Al-ended Ti₂AlN(0001)–Ce(001) interface by ML-r2SCAN+rVV10 (remark: this method failed a lab check) => interfacial cleavage energy 2.61 J/m^2
NbB(111)–Ir(111) interface by ML-r2SCAN+rVV10 (remark: this method failed a lab check) => interfacial cleavage energy 5.18 J/m^2
bixbyite-structured In₂O₃(110)–TiAl(101) interface by ML-r2SCAN+rVV10 (remark: this method failed a lab check) => interfacial cleavage energy 2.84 J/m^2
Ta-ended TaB₂(0001)–Ni(001) interface by ML-r2SCAN+rVV10 (remark: this method failed a lab check) => interfacial cleavage energy 5.77 J/m^2
NaCl(110)–CuZn(110) interface by ML-r2SCAN+rVV10 (remark: this method failed a lab check) => interfacial cleavage energy 0.42 J/m^2
Ca-ended CaSnO₃(010)–Sb(0001) interface by ML-r2SCAN+rVV10 (remark: this method failed a lab check) => interfacial cleavage energy 0.38 J/m^2
AlPO₄(101̄2)–Ru(0001) interface by ML-r2SCAN+rVV10 (remark: this method failed a lab check) => interfacial cleavage energy 1.01 J/m^2
Pt₂Si(101)–Hf(0001) interface by ML-r2SCAN+rVV10 (remark: this method failed a lab check) => interfacial cleavage energy 4.13 J/m^2
CuZn(110) on RuO2(101) (rutile structure) by ML-r2SCAN+rVV10 (remark: this method failed a lab check) => interfacial cleavage energy 1.94 J/m^2
MgF₂(110)–Bi(0001) interface by ML-r2SCAN+rVV10 (remark: this method failed a lab check) => interfacial cleavage energy 0.27 J/m^2
Al-ended Nb₂AlC(0001)–Ru(0001) interface by ML-r2SCAN+rVV10 (remark: this method failed a lab check) => interfacial cleavage energy 4.85 J/m^2
Nb₂O₅(110)–Nb(110) interface by ML-r2SCAN+rVV10 (remark: this method failed a lab check) => interfacial cleavage energy 2.45 J/m^2